# Output of a DFT surrogate for real and hypothetical materials (not calculations)

SrHf0.5Sn0.5O3/Ba0.5Pb0.5TiO3, coherently strained to (001)-oriented K0.5Na0.5Ta0.75Nb0.25O3 was studied in an ML model of a dielectric-dependent hybrid + SOC (remark: this method failed a lab check), where its conduction band discontinuity ΔEc (positive if higher in the second layer) equals -2.8 eV.
ordered Rb0.5Li1.5Se [C2/m] was studied in ML-DFT (r2SCAN), where its ion-clamped dielectric constant (r²SCAN) equals 3.7.
AgCu6PMo5O24 [P1] was studied in ML-r2SCAN+U, where its predicted VBM–CBM gap equals 1.1 eV.
The (10-11) facet of titanium tin oxide Ti3Sn3O8 [R-3] was studied in an ML model of the study of adsorption in HSE06 (starting from r2SCAN's structures), where its energy of hydrogen adsorption with the Heyd–Scuseria–Ernzerhof (HSE06) functional equals -0.2 eV.
The magnesium self-interstitial in calcium magnesium cadmium oxide CaMg2Cd3O6 [Imm2] (optimal growth conditions for forming the defect) was studied in ML-r2SCAN with HSE06 band edges (remark: further charges may be stable), where its midgap formation energy equals 1.5 eV.
Within ML-r2SCAN+U, Ca16MnNb8Fe7O48 [Pm] is found to have an effective mass (holes) of 7 m_e.
a-Ga15S12Si9Te64 was studied in ML-r2SCAN+D3 (remark: a learned potential made the glass), where its predicted Eg excluding tail states equals 1.1 eV.
Within ML-r2SCAN+rVV10, B22H24O6Te2 [P-1] is found to have an effective mass (holes) of 6 m_e.
Within ML-DFT (r2SCAN), the magnesium rhodium iridium oxide MgRh2IrO6 [R3] is found to have a me* of 7 m_e.
Within ML-DFT (r2SCAN), ordered In0.5Ga1.5O3 [C222_1] is found to have a lattice contribution to the thermal conductivity at 300 K (directional average, single isotope per element, r2SCAN + BTE) of 6 W m⁻¹ K⁻¹.
Within ML-DFT (r2SCAN), Cu2ZrTe2S [Pna2_1] is found to have an effective mass (holes) of 0.5 m_e.
a ThP(100) contact on PbSe(100) was studied in ML-r2SCAN+rVV10 with HSE06 band edges (remark: this method failed a lab check), where its n-type Schottky barrier equals -0.6 eV.
Within ML-r2SCAN+rVV10, the (10-2) Cu(O2)F3 surface [P2/m] (from the bulk band edges) is found to have an IP of 8.2 eV.
Ca3HgTe3S [Pm-3m] was studied in ML-DFT (r2SCAN), where its G equals 23 GPa.
Within ML-HSE06 on a learned potential's paths, migration of the manganese vacancy in manganese tungsten oxide MnWO4 [P-1] (ion charge: 2, path: the easiest) is found to have a migration energy of 1.2 eV.
Within ML-DFT (r2SCAN), paired Mg-on-Ti and Ti-on-Mg antisites in magnesium titanium oxide Mg2TiO4 [Pnma] (charge: 0) is found to have an energy required to interchange two atoms on nearby lattice sites of 2.3 eV.